Estimated by a model fitted to DFT

P6/mmm ZrB2(11-20) on P63/mmc Er(10-10); surrogate r²SCAN+rVV10; work of separation: 4.15 J/m²
orthorhombic YScO3(100) with a cubic FeCo(110) overlayer; surrogate r²SCAN+rVV10 (remark: this method failed a lab check: work of separation); work of separation: 1.61 J/m²